Compound, Symmetry, System, Functional, Result
La2Bi2PdSe6O2, Ccc2, -, ML-r2SCAN, effective electron mass in the c direction 1.18 m₀
Mn7ZnSe8, P21/m, calculated at 300 K, ML-r2SCAN, median vg of heat-carrying phonons 2.01 km s⁻¹
BaPd4Bi12, Im-3, -, ML-r²SCAN+rVV10, universal anisotropy index (5G_V/GR + KV/KR − 6) 1.07
Cs3In4Sb4As, Amm2, -, ML-r²SCAN+rVV10 and r²SCAN, elastic stiffness constant C66 14.7 GPa
Sc4Pd7Sn6, Im-3m, -, ML-r2SCAN, optical reflectivity R at 633 nm 55.8 %
Zr3IrAu2Zn3, P-62m, -, ML-r2SCAN, universal anisotropy index (5G_V/GR + KV/KR − 6) 0.63
Cu2AlZn, I4/mmm, -, ML-r2SCAN, imaginary part of the interband dielectric function at 2 eV 31.0
Cs2PbBr4I2, C2/m, -, ML-r²SCAN+SOC, electronic band gap at the r2SCAN+SOC level 0.44 eV
K3CuCo2F9, P-3m1, -, ML-r²SCAN+U, energy separation to the next valence band of the same spin 0.027 eV
ZrNb2Mg, P4/mmm, -, ML-r2SCAN, optical reflectivity R at 550 nm 58.5 %
Mg2GaSi, P21/m, -, ML-r2SCAN, ρ0 × λ 19.6 ×10⁻¹⁶ Ω m²
Sc4ZnGeSbRuO4, Cmcm, -, ML-r2SCAN, imaginary part of the interband dielectric function at 1.25 eV 6.0
TbSmCoGe2Ru, P4/nmm, -, ML-r2SCAN, optical reflectivity R at 550 nm 44.4 %
C5H7N5O2S, P21/c, -, ML-r2SCAN, predicted Eg^dir (with SOC) 3.47 eV
LaAl7O12, I212121, "(111) surface, from the bulk band edges", ML-HSE06, electron affinity (EA) 1.28 eV
ScFeSb2, P4/mmm, -, ML-r2SCAN, absorption cross section per unit volume of a small sphere in water from 400 to 700 nm 14.8 μm²/μm³
BeMoSiO6, P1, -, ML-DD-r²SCANH with spin-orbit coupling, excess of the smallest direct bandgap over the fundamental bandgap at the DD-r2SCANH level 0.065 eV
Ba2Al3As3Te2, Imm2, -, ML-r2SCAN, predicted smallest direct gap 1.25 eV
Zr2TaCu6, P6/mmm, -, ML-r2SCAN, dielectric loss factor ε″ at 633 nm wavelength 32.0
Pd2YAl, I4/mmm, -, ML-r2SCAN, √⟨v_F²⟩ 6.10 ×10⁵ m/s
ZrTiSe4, C2/m, -, ML-r²SCAN+rVV10, elastic stiffness constant C33 95 GPa
SrLa2Zn2In2, R-3m, -, ML-r2SCAN, dielectric loss factor ε″ at 633 nm wavelength 28.8
La2AgSn6, P-3m1, -, ML-r2SCAN, optical reflectivity R at 550 nm 62.6 %
SiIr3Te, I4mm, -, ML-r2SCAN, ρ0 × λ 17.7 ×10⁻¹⁶ Ω m²
C6H6BNO4, P3, at 300 K, ML-r2SCAN, lattice thermal conductivity along the c axis 1.57 W m-1 K-1
BaCdSbH, P4/nmm, -, ML-r²SCAN+rVV10, predicted Eg^dir (with SOC) 0.45 eV
K2CsRhH6, P-3m1, calculated at 300 K, ML-r2SCAN, percentage contribution of tunneling to thermal conductivity 6.9
BaInBS4, C2/m, -, ML-r2SCAN, density of states effective mass of holes 2.94 m₀
Y2HoW3, Pmm2, -, ML-r2SCAN, √⟨v_F²⟩ 3.14 ×10⁵ m/s
Ba2Ra2CrFeO4, R-3, -, ML-r2SCAN, largest atomic magnetic moment 2.92 μB
GaO, R3m, -, ML-r2SCAN, frequency of the strongest IR mode 455 cm^-1
K2YBiP6H2O20, P-1, -, ML-r2SCAN, universal anisotropy index (5G_V/GR + KV/KR − 6) 0.87